Estimated by a model fitted to DFT

compound & functional & remark & W_sep [J/m²] \\
\hline
MoB2(10-14) on a Ga(100) substrate & estimated r²SCAN+rVV10 & - & 2.15 \\
Sr(111) in contact with ThO2(110) (fluorite structure) & estimated r²SCAN+rVV10 & this method failed a lab check: a work of adhesion's change between two substrates & 0.9 \\
Cu(100) on a Ni2Ge(001) substrate & estimated r²SCAN+rVV10 & - & 3.7 \\
PmPo(100) on a NbGa3(101) substrate & estimated r²SCAN+rVV10 & - & 1.65 \\
CaO2H2(0001) on a tetragonal HfO2(001) substrate & estimated r²SCAN+rVV10 & - & 0.48 \\
NaI(100) on a Cs2GeF6(111) substrate & estimated r²SCAN+rVV10 & - & 0.18 \\
YGe(010) on an AgAlTe2(110) substrate & estimated r²SCAN+rVV10 & this method failed a lab check: work of separation & 1.2 \\
CoPt(001) on a Na(110) substrate & estimated r²SCAN+rVV10 & - & 1.89 \\
TaAs2(20-1) on an Y2C(10-14) substrate & estimated r²SCAN+rVV10 & - & 2.48 \\
P6/mmm SrAg5(0001) on Cmc21 Ca3Ti2O7(110) & estimated r²SCAN+rVV10 & this method failed a lab check: work of separation & 1.06 \\
Fe2B(101) on a ThOTe(001) substrate & estimated r²SCAN+rVV10 & this method failed a lab check: work of separation & 1.05 \\
NiAl(110) on a K3Bi(0001) substrate & estimated r²SCAN+rVV10 & this method failed a lab check: work of separation & 0.69 \\